Estimated by a model fitted to DFT

Hf0.5Zr0.5O2 in hafnia's polar orthorhombic form, with Hf and Zr in alternate (001) planes, Mn_Hf-Na_Hf complex; ML-estimated HSE06; charge-conserving binding energy for Mn_Hf(0) + Na_Hf(0) → Mn_Hf–Na_Hf(0): 0.77 eV
ceria (CeO2) [Fm-3m], first-neighbour pair formed by the K_Ce substitutional defect and a single N atom replacing O; surrogate HSE06; pair binding energy at total charge +1: 2.56 eV
anatase TiO2, F_O-Si_Ti pair; ML-estimated HSE06; binding energy of the neutral pair: 0.07 eV
SiGe, ordered as zinc blende (the real alloy is random), Mg substituting for Ge next to P at a Si site; ML-estimated HSE06; binding energy at E_F = the conduction band's bottom: 1.23 eV
silicon, Ag on the Si sublattice immediately neighbouring Ge substituting for Si; ML-HSE06; complex binding energy with E_F at the valence band's top: 0.14 eV
m-HfO2, carbon at an oxygen site next to tungsten substituting for hafnium; ML-HSE06; E_B (neutral): 3.41 eV
hexagonal La2O3, vacant La site beside C replacing a La atom; ML-predicted HSE06; charge-conserving binding energy for C_La(+1) + v_La(-1) → C_La–v_La(0): 0.82 eV
3C-SiC, complex of platinum substituting for silicon and an extra, interstitial nitrogen atom; ML-predicted HSE06; stabilization energy of the pair in Pt_Si(0) + N_i(0) → Pt_Si–N_i(0): 1.66 eV
α-quartz SiO2, complex of magnesium in place of one silicon atom and a V_Si vacancy; ML-predicted HSE06; E_B (neutral): 3.58 eV
bixbyite In2O3, first-neighbour pair formed by an extra K atom between lattice sites and the O interstitial; ML-HSE06; binding energy of the pair in charge state -1: 1.2 eV
wurtzite AlN, N_i defect as a nearest neighbour of the Ca-on-Al substitution; ML-predicted HSE06; binding energy with the Fermi level at the valence band's top: 1.21 eV
zinc-blende InP [F-43m], nearest-neighbour configuration of substitutional Cd on the In site and the Sc_In substitutional defect; ML-HSE06; pair binding energy (Cd_In(-1) + Sc_In(0) → Cd_In–Sc_In(-1)): 0.01 eV
diamond-cubic Ge [Fd-3m], Te at a site normally held by Ge paired with the O interstitial at nearest-neighbour distance; estimated HSE06; reaction energy gain for Te_Ge(+2) + O_i(0) → Te_Ge–O_i(+2): 0.11 eV
In0.5Ga0.5As, with In and Ga in alternate (001) planes (the real alloy is mostly random), Sc on In's site next to interstitial H; surrogate HSE06; neutral complex dissociation energy: 0.15 eV
Si2N2O [Cmc21], nearest-neighbor pair of scandium on the silicon site and a germanium atom occupying a silicon site; ML-HSE06; neutral-state association energy: 0.15 eV
cubic Sc2O3 [Ia-3], substitutional Si on the Sc sublattice next to interstitial Cl; ML-estimated HSE06; binding energy (positive if they attract) (Si_Sc(-1) + Cl_i(-1) → Si_Sc–Cl_i(-2)): 0.75 eV
cubic Y2O3 [Ia-3], Mn_i defect directly beside In substituting for Y; ML-HSE06; binding energy (positive if they attract) (In_Y(0) + Mn_i(-1) → In_Y–Mn_i(-1)): 0.61 eV
monoclinic ZrO2 [P21/c], Si at a site normally held by Zr as a nearest neighbour of Re on the Zr sublattice; ML-estimated HSE06; binding energy (Fermi level at mid-gap): 0.53 eV
C [Fd-3m], K_i-O_i complex; ML-HSE06; neutral binding energy: 0.98 eV
rock-salt MgO, Li on Mg's site next to interstitial N; ML-estimated HSE06; binding energy (positive if they attract) (Li_Mg(-1) + N_i(0) → Li_Mg–N_i(-1)): 0.37 eV
zinc-blende GaAs [F-43m], nearest-neighbor pair of Y in place of one Ga atom and substitutional Na on the Ga sublattice; ML-predicted HSE06; fixed-charge binding energy (q = -1): 0.06 eV
β-Si3N4, C at a site normally held by Si immediately neighbouring a single Mg atom replacing Si; ML-predicted HSE06; binding energy associated with C_Si(-2) + Mg_Si(-2) → C_Si–Mg_Si(-4): -1.02 eV
α-Al2O3, nearest-neighbor pair of Ti substituting for Al and a Li atom occupying an Al site; ML-predicted HSE06; complex binding energy with E_F at mid-gap: 1.31 eV
2H-WS2, complex of chlorine in place of one sulfur atom and a Li_i interstitial; ML-HSE06; reaction energy gain for Cl_S(0) + Li_i(+1) → Cl_S–Li_i(+1): -0.06 eV
β-Ga2O3, nearest-neighbor pair of a Fe interstitial and substitutional Si on the Ga sublattice; ML-predicted HSE06; binding energy (positive if they attract) (Si_Ga(+1) + Fe_i(0) → Si_Ga–Fe_i(+1)): -0.07 eV
rutile GeO2, Cl_i-Cl_i complex; ML-HSE06; binding energy, neutral complex from neutral partners: 3.01 eV
zinc-blende ZnSe, Ga_Zn-C_i pair; ML-HSE06; binding energy (positive if they attract) (Ga_Zn(+1) + C_i(+1) → Ga_Zn–C_i(+2)): -0.2 eV
wurtzite GaN, nearest-neighbor pair of interstitial Mn and interstitial Li; ML-HSE06; binding energy associated with Li_i(+1) + Mn_i(+1) → Li_i–Mn_i(+2): -0.14 eV
rhombohedral LaAlO3 [R-3c], missing La atom beside substitutional In on the La sublattice; surrogate HSE06; reaction energy gain for In_La(0) + v_La(0) → In_La–v_La(0): 0.38 eV
bulk 2H-WSe2, Be_W-Li_i complex; ML-HSE06; fixed-charge binding energy (q = 0): 0.69 eV
bromellite (BeO), single Cu interstitial as a nearest neighbour of Si substituting for Be; surrogate HSE06; binding energy for Si_Be(0) + Cu_i(0) → Si_Be–Cu_i(0): 1.96 eV
hafnon, HfSiO4, nearest-neighbour pair of Fe substituting for Si and the Si monovacancy; estimated HSE06; binding energy associated with Fe_Si(-1) + v_Si(-3) → Fe_Si–v_Si(-4): -0.34 eV